Machine-learning estimates, not calculations

Within ML-predicted r2SCAN+rVV10, an orthorhombic ScGe₂(010)/rhombohedral LaCuO₂(01-12) junction (remark: this method failed a lab check: work of separation) is found to have a separation work of 1.7 J m-2.
an orthorhombic ZnSiN₂(100)/orthorhombic Rb₂S₃(110) junction was studied in ML-predicted r2SCAN+rVV10, where its separation work equals 0.6 J m-2.
Within ML-predicted r2SCAN+rVV10, a tetragonal Nb₅Te₄(110)/hexagonal CrSb(0001) junction is found to have a separation work of 1.1 J m-2.
an orthorhombic NaMgF₃(001)/orthorhombic CaSnO₃(001) junction was studied in ML-predicted r2SCAN+rVV10, where its separation work equals 2.2 J m-2.